- orthorhombic SrCaSi(001) with an orthorhombic FeAl6(001) overlayer: ML-r2SCAN+rVV10 with HSE06 band edges (remark: this method failed a lab check) ΦBn 0.39 eV
- RbDyS2 (R-3m), interstitial Ga, in the growth that favours it most: ML-r2SCAN+rVV10 with HSE06 band edges (remark: further charges may be stable) midgap formation energy 1.90 eV
- SrMgP3O2N5 (No. 14), substitutional silicon on the nitrogen site: ML-DD-RSH-CAM (remark: further charges may be stable) charge-state transition level (0/1−) referenced to the VBM 3.69 eV
- Si0.9Ga0.1N1.3 on 4H-SiC: ML-r2SCAN with hybrid band edges (remark: a learned potential made the glass; this method failed a lab check) conduction band step from the semiconductor to the insulator 1.17 eV
- CaNi7Se12 (No. 8): ML-r2SCAN+U formation energy from the elements -0.42 eV per atom
- InSe(0001) (P63/mmc) on trigonal Ag2BaS2(10-11): ML-r2SCAN+rVV10 (remark: this method failed a lab check) W_sep 0.36 J m-2
- La2CoCrO6 (No. 14): ML-r2SCAN+U and HSE06 εs 21.0
- β-(InxGa1−x)2O3 (x = 0.125)/β-AlxIn1−xGaO3 (x = 0.5) interface on a (010) β-In0.5Ga1.5O3 substrate: an ML model of a dielectric-dependent hybrid+SOC (remark: this method failed a lab check) valence band step from the second layer to the first layer -0.18 eV
- C2H12F6Te2O6P2U2 (P-1): ML-r2SCAN+rVV10 and HSE06 εs 6.8
- ZrTi2In4(1 1 0) slab (No. 139): ML-r²SCAN WF 4.28 eV
- β-Al0.25In0.25Ga1.5O3/β-(AlxGa1−x)2O3 (x = 0.375) interface on a (001) β-Al0.5In0.25Ga1.25O3 substrate: an ML model of a dielectric-dependent hybrid+SOC (remark: this method failed a lab check) valence band step from the second layer to the first layer 0.05 eV
- Zr28H18N6 (No. 2): ML-HSE estimated E_gap 0.00 eV
- SiO2 with a Cu3Ru overlayer: ML-r²SCAN (remark: a learned potential made the glass) unrelaxed Wad 0.53 J m-2
- Co4V4Pd (No. 139): ML-r²SCAN G-modulus 84 GPa
- Hf3Zr3TeAs3P2(0 0 1) slab (No. 113): ML-RPBE E_ads(H) from RPBE 0.51 eV
- C15 YNi2(110) on cubic CoAl2O4(100): ML-r2SCAN+rVV10 (remark: this method failed a lab check) W_sep 3.46 J m-2